Estimates for ideal, clean interfaces

* Cmcm InVO4(011) on Cmcm Ta3N5(110): ML-predicted r2SCAN+rVV10 work of separation W_sep 1.46 J m-2